# Neural-network predictions for possibly hypothetical materials

compound & symmetry & case & theory & remark & result \\
\hline
LaSe2U & #166 & (01-12)-oriented surface & ML-RPBE & - & energy of sulfur adsorption with the revised Perdew–Burke–Ernzerhof (RPBE) functional -1.77 eV \\
amorphous 80.2TiO2–16.8B2O3–3Ga2O3 (mol%) & - & - & ML-r2SCAN meta-GGA & a learned potential made the glass & static relative permittivity 19.0 \\
In0.3125Ga0.6875Sb/In0.1875Ga0.8125Sb on GaSb(110) & - & - & ML-HSE06 + SOC & this method failed a lab check & electron barrier from the first layer into the second layer 0.00 eV \\
FePt2 & #140 & - & ML-r2SCAN meta-GGA & - & Drude plasma energy ħΩ_p 5.67 eV \\
C4TiV3 & #221 & - & ML-DFT (PBEsol) & - & shear modulus G 224 GPa \\
amorphous 96.4SiO2–3.6In2O3 (mol%) & - & - & ML-r2SCAN+rVV10 & a learned potential made the glass & elastic modulus 66 GPa \\
PrMgSb2 & Pna21 & - & ML-HSE06 hybrid DFT & 4f levels left out & estimated energy band gap 0.00 eV \\
Cl5CsI9Se14Tl35 & #9 & - & ML-r2SCAN+rVV10 & - & effective hole mass 0.90 m0 \\
Ta8NiW4Au3 & P42/mmc & - & ML-r2SCAN+D4 & - & formation energy -0.05 eV atom⁻¹ \\
GeSe & #62 & Ge_i diffusion, ion charge: 2, path: the easiest & ML-HSE06 on a learned potential's paths & - & E_mig 0.33 eV \\
Al2CoLa3O9 & #8 & - & ML-r2SCAN meta-GGA & - & effective hole mass 4.9 m0 \\
I12SiZr6 & #148 & - & ML-HSE06 hybrid DFT & - & estimated energy band gap 0.69 eV \\